# A fitted model's guesses (not calculations)

| Formula | Symmetry | System | Theory | Remark | Transition level above valence band (0/-1) [eV] |
|---|---|---|---|---|---|
| HfS$_{2}$ | #227 | iron dopant on a hafnium site | ML-r2SCAN with HSE06 band edges | further charges may be stable | 0.56 |